Surrogate-model predictions

crystal	theory	work of interfacial separation [J m-2]
ZnF₂(100) [P4₂/mnm] covered by Na₂PtO₂(010) [Immm]	ML-r2SCAN+rVV10	1.09
P63/mmc V2AlC(10-10) on P6/mmm LaCu2(10-10)	ML-r2SCAN+rVV10	2.3